The following values are all machine-learning estimates of the named functional's results, rather than calculations or measurements. Some random noise has been added.

System: monolayer WS2 containing Cd occupying one W site and the W vacancy as nearest neighbours; functional: estimated HSE06; association energy (energy released on pairing, with all species neutral): 0.92 eV.
For an added W atom on top of the layer next to the Te_Se substitutional defect in monolayer MoSe2, we find the estimated HSE06 pair binding energy (energy of the isolated neutral defects minus that of the neutral pair) to be 0.7 eV.
For vanadium substituting for Ge paired with an extra S atom between lattice sites at nearest-neighbour distance in GeO2 (P42/mnm), estimated HSE06 gives the neutral complex binding energy as 2.6 eV.
In this work, the binding energy (drop in energy from two distant neutral defects to one neutral pair) for zinc-blende ZnS with an extra Au atom between lattice sites sitting right next to a single Ru atom replacing Zn at the estimated HSE06 level is 2.6 eV.
